Crystal & Space group & System & Theory & Remark & Result \\
\hline
Mg$_2$BiTaO$_6$ & P1, no. 1 & - & ML-r²SCAN+U & without LO-TO splitting & ω$_{max}$(Γ) 780 cm^-1 \\
HfSbTe & P2$_1$/c, no. 14 & - & ML-r²SCAN+rVV10 & - & unscreened plasma frequency 1.21 eV \\
KNa$_6$(BO$_3$)$_2$F & Pnma, no. 62 & at 300 K & ML-r²SCAN & - & phonon thermal conductivity of the isotopically pure crystal 1.24 W/m-K \\
Ta$_2$Si/InGaAs$_2$(001) & - & - & ML-r²SCAN with HSE06 band edges & this method failed a lab check & n-type barrier height -0.06 eV \\